Values estimated by a neural network for real and hypothetical materials (not calculations):

Calculations on FeAlGe2O7 [P-1] with ML-r2SCAN+U yield a magnetic energy difference ΔE = E_other − EFM (lowest-energy other order) of -12 meV per magnetic atom.